Estimated by a model fitted to DFT

According to ML-estimated HSE06, the nearest-neighbour configuration of Br substituting for O and a single Ti atom replacing Hf in baddeleyite-type HfO2 has a binding energy (positive if they attract) (Br_O(-1) + Ti_Hf(-1) → Br_O–Ti_Hf(-2)) of 0.89 eV.
At the ML-HSE06 level, a single Li atom replacing Al as a nearest neighbour of a vacancy on the O sublattice in alpha-Al2O3 (space group R-3c) (remark: shallow levels aren't counted) shows a transition level for -1/-2 relative to the VBM of 5.27 eV.
According to surrogate HSE06, P on O's site next to interstitial N in β-Ga2O3 (remark: shallow levels aren't counted) has a distance of the +5/+4 level below the conduction band of 3.63 eV.